Formula	Symmetry	System	Functional	Remark	Result
Cu2Sb/CdZnTe2(001) stack	-	-	ML-r²SCAN	-	areal energy density of the interface 0.54 J/m²
NaHgSn2Sb2	P-3m1, no. 164	-	ML-r²SCAN	-	rigidity modulus 12.4 GPa
Be in Ta at 600 K	-	-	ML-r²SCAN	-	free energy of grain boundary segregation -1.79 eV
monolayer MoSe2 on TiTe2	-	-	ML-r²SCAN+rVV10	-	unrelaxed W_sep 0.28 J/m²
Ni	Im-3m	dilute S solute	ML-r²SCAN	-	E_sol relative to the pure solute element 0.43 eV
amorphous La58Ti25Sr17 oxide	-	-	ML-r²SCAN with HSE06's shift	a learned potential made the glass; this method failed a lab check	estimated E_Tauc 4.70 eV
BGeRuO6	P42nm	-	ML-r²SCAN	-	rigidity modulus 134 GPa
YPSe3S	P-1, no. 2	-	ML-r²SCAN+rVV10	-	estimated energy gap 1.52 eV
SnGeMoO6	P42nm, no. 102	-	ML-r²SCAN	-	electron effective mass 8.4 m0
SrB2Se4	Cc, no. 9	Na-on-Sr substitution (NaSr)	ML-r²SCAN+rVV10 with HSE06 band edges	further charges may be stable	acceptor ionization energy (0/1−) 0.55 eV
Sc6Ag5Al	Cmmm, no. 65	-	ML-r²SCAN	-	formation energy per atom -0.30 eV/atom
Cu2NiO3	C2/m, no. 12	-	ML-r²SCAN+U	-	electron effective mass 2.8 m0